Ni3CoTe8 (R-3, No. 148) was studied in ML-r²SCAN, where its estimated band gap equals 0.00 eV. VSb2/AlGaN2(10-10) was studied in ML-r2SCAN with HSE06 band edges (remark: this method failed a lab check), where its electron barrier equals 1.54 eV. CuPd(110) on CoSi(001) (FeSi structure) was studied in ML-r2SCAN+rVV10 (remark: this method failed a lab check), where its work of separation equals 3.55 J/m². The (100) facet of Ag2GaCrO4 (P2/m, No. 10) (from the bulk band edges) was studied in ML-HSE, where its ionization energy equals 5.73 eV. Within ML-r2SCAN+rVV10, amorphous Pb54Na46 oxide (remark: a learned potential made the glass) is found to have a Young's modulus of 32.6 GPa. A neutral O vacancy (V_O) in Zr34Mo2O37 (Amm2, No. 38) (in the oxygen-rich limit) was studied in ML-r²SCAN, where its formation energy equals 4.45 eV. Sr18P2Au15 (Immm) was studied in ML-r²SCAN, where its plasma frequency equals 2.30 eV. Within ML-r²SCAN, BaNi3Si6 (Pnma, No. 62) (remark: without LO-TO splitting) is found to have a highest zone-center phonon frequency of 447 cm-1. Within ML-r²SCAN, Bi2Pd(SO3)4 (P2_1/c, No. 14) is found to have a mean electron effective mass of 9.5 m_e. Within ML-r²SCAN, FrKHfO3 (Cmcm) is found to have a formation energy of -2.67 eV/atom. Rb2HfI2Cl4 (I4/mmm, No. 139) was studied in ML-r2SCAN+rVV10, where its hole mass equals 1.43 m_e. Within ML-r²SCAN, a neutral Y vacancy (V_Y) in YGaO3 (P6_3cm, No. 185) (in the yttrium-rich limit) is found to have a formation energy of 14.65 eV. GaPO4 (I41) was studied in ML-r²SCAN, where its shear modulus equals 20.3 GPa. the Mo(110)/TiAl-terminated Ti3AlC(001) interface was studied in ML-r2SCAN+rVV10 (remark: this method failed a lab check), where its work of separation equals 3.86 J/m². Within an ML model of a dielectric-dependent hybrid with spin–orbit coupling, a PbZrO3/Sr0.5Ba0.5ZrO3 heterostructure on Ba0.5Sr0.5Zr0.25Sn0.75O3(001) (remark: this method failed a lab check) is found to have a hole barrier from the first layer into the second of 1.20 eV. Within ML-r2SCAN with HSE06's shift, TeO2-HfO2-TiO2 glass (34 mol% HfO2 and 30 mol% TiO2, balance TeO2) (remark: a learned potential made the glass; this method failed a lab check) is found to have an estimated Tauc gap of 3.86 eV. P2O5-Al2O3 glass (39 mol% Al2O3, balance P2O5) was studied in ML-r²SCAN (remark: a learned potential made the glass), where its static dielectric constant equals 4.66. RbGd2AgTe4O16 (I-4) (at 300 K) was studied in ML-r²SCAN, where its isotopically pure lattice thermal conductivity equals 1.75 W/(m K). Within ML-r²SCAN, Ba6La2Al4O15 (P2/c, No. 13) is found to have a shear modulus of 46.0 GPa. Within ML-r²SCAN, TaPd6Cu (I4/mmm, No. 139) is found to have a formation energy of -0.34 eV/atom. Within ML-r2SCAN+rVV10, the (011) surface of C24H14 (P21/c) is found to have a surface energy of 0.14 J/m2. amorphous B47Ti27Al26 oxide was studied in ML-r2SCAN+rVV10 (remark: a learned potential made the glass), where its density equals 2.76 g/cm³. Within ML-r²SCAN, CaHfSi2O7 (C2, No. 5) is found to have a mean electron effective mass of 0.66 m_e. Within ML-r²SCAN, the (31-2) facet of Ba2Ca7P6 (Cm, No. 8) is found to have a surface energy of 0.69 J/m2.